{"formula": "AuInTe4Zn2", "sg": "No. 31", "case": "temp. 300 K", "xc": "ML-DFT-r2SCAN", "median phonon lifetime (heat-carrying modes) [ps]": 15}
{"formula": "Ba7MnSe15", "sg": "No. 115", "case": "temp. 300 K", "xc": "ML-r2SCAN+rVV10", "median phonon lifetime (heat-carrying modes) [ps]": 9}
{"formula": "Rb2S3SnSrTe", "sg": "No. 2", "case": "temp. 300 K", "xc": "ML-r2SCAN+rVV10", "median phonon lifetime (heat-carrying modes) [ps]": 6}
{"formula": "Cl3F6InSr3", "sg": "No. 176", "case": "temp. 300 K", "xc": "ML-DFT-r2SCAN", "median phonon lifetime (heat-carrying modes) [ps]": 4}